Approximate values: calculated results with some random noise added.

For reference, the approximate r2SCAN+rVV10 with HSE06 band edges valence band lineup (bottom layer measured from the top layer) for a PtSeS/WSSe heterobilayer (remark: this method failed a lab check: barrier for holes) is about 1.7 eV.
We consider WTeS on WSe2 (remark: this method failed a lab check: barrier for holes), for which the approximate r2SCAN+rVV10 with HSE06 band edges valence band lineup (bottom layer measured from the top layer) is about 0.94 eV.
For a WSTe/PbI<sub>2</sub> heterobilayer (remark: this method failed a lab check: barrier for holes), the valence band lineup (bottom layer measured from the top layer) at the approximate r2SCAN+rVV10 with HSE06 band edges level of theory is about -2.05 eV.
The valence band lineup (bottom layer measured from the top layer) obtained with approximate r2SCAN+rVV10 with HSE06 band edges for a SnSe<sub>2</sub>/HfSe<sub>3</sub> heterobilayer (remark: this method failed a lab check: barrier for holes) is about 0.5 eV.
Modelling a LaOBr/SnS<sub>2</sub> heterobilayer (remark: this method failed a lab check: barrier for holes) with approximate r2SCAN+rVV10 with HSE06 band edges, one finds that the valence band lineup (bottom layer measured from the top layer) is about 0.24 eV.
Question: For a MgAl<sub>2</sub>S<sub>4</sub>/BiBrTe heterobilayer (remark: this method failed a lab check: barrier for holes), what is the valence band lineup (bottom layer measured from the top layer) in approximate r2SCAN+rVV10 with HSE06 band edges? Answer: 0.40 eV.
The approximate r2SCAN+rVV10 with HSE06 band edges number for the valence band lineup (bottom layer measured from the top layer) of a PtTeSe/WTeS heterobilayer (remark: this method failed a lab check: barrier for holes) is -0.3 eV.
Q: What is the approximate r2SCAN+rVV10 with HSE06 band edges valence band lineup (bottom layer measured from the top layer) for a BN/SnS heterobilayer (remark: this method failed a lab check: barrier for holes)? A: about 1.9 eV.
The approximate r2SCAN+rVV10 with HSE06 band edges number for the valence band lineup (bottom layer measured from the top layer) of a HfNI/MoSeS heterobilayer (remark: this method failed a lab check: barrier for holes) is -1.25 eV.
Approximate r2SCAN+rVV10 with HSE06 band edges puts the valence band lineup (bottom layer measured from the top layer) for a BiTeBr/In2Se3-down heterobilayer (remark: this method failed a lab check: barrier for holes) at 0.78 eV.
Question: For a MgI<sub>2</sub>/HfNCl heterobilayer (remark: this method failed a lab check: barrier for holes), what is the valence band lineup (bottom layer measured from the top layer) in approximate r2SCAN+rVV10 with HSE06 band edges? Answer: -0.56 eV.
The approximate r2SCAN+rVV10 with HSE06 band edges value of the valence band lineup (bottom layer measured from the top layer) for a MoS<sub>2</sub>/ZrSe<sub>2</sub> heterobilayer (remark: this method failed a lab check: barrier for holes) is about 0.33 eV.
In the case of a BiOCl/SnS heterobilayer (remark: this method failed a lab check: barrier for holes), the valence band lineup (bottom layer measured from the top layer) from approximate r2SCAN+rVV10 with HSE06 band edges is 2.54 eV.
In the case of a PbBi<sub>2</sub>Te<sub>4</sub>/ZrSeS heterobilayer (remark: this method failed a lab check: barrier for holes), the valence band lineup (bottom layer measured from the top layer) from approximate r2SCAN+rVV10 with HSE06 band edges is -0.54 eV.
